{"compound": "barium beryllium ruthenium oxide (Ba2BeRuO10)", "space_group": "Cmcm", "method": "ML-r²SCAN", "predicted V(∂E_g^dir/∂V) [eV]": 0.42}
{"compound": "barium lanthanum tantalum oxide (BaLaTaO5)", "space_group": "R3", "method": "ML-r²SCAN", "predicted V(∂E_g^dir/∂V) [eV]": -0.48}
{"compound": "potassium tantalum niobium chloride (K4TaNbCl12)", "space_group": "P-1", "method": "ML-r2SCAN+rVV10", "predicted V(∂E_g^dir/∂V) [eV]": 0.52}
{"compound": "Sr2NiTeO6", "space_group": "Fm-3m", "method": "ML-r2SCAN+U", "predicted V(∂E_g^dir/∂V) [eV]": -7.02}
{"compound": "Mo3O14Sn2Sr4Ti", "space_group": "C2/m", "method": "ML-r2SCAN+U", "predicted V(∂E_g^dir/∂V) [eV]": 1.48}
{"compound": "C2InN3", "space_group": "Pnma", "method": "ML-r2SCAN+rVV10", "predicted V(∂E_g^dir/∂V) [eV]": 1.91}
{"compound": "ordered In0.75Al0.25P", "space_group": "I-42m", "method": "ML-r²SCAN", "predicted V(∂E_g^dir/∂V) [eV]": -6.45}
{"compound": "AsInSeZn", "space_group": "R3m", "method": "ML-r²SCAN", "predicted V(∂E_g^dir/∂V) [eV]": -3.50}